Surrogate-model predictions

tetragonal HfH2(112) on a tetragonal GeO2(100) substrate by ML-estimated r2SCAN+rVV10 (remark: this method failed a lab check: work of separation) → work of separation 2.37 J/m²
P-4m2 AlInAs2(100) [zincblende (110)] on Fdd2 Ba3P4(110) by ML-estimated r2SCAN+rVV10 → work of separation 0.75 J/m²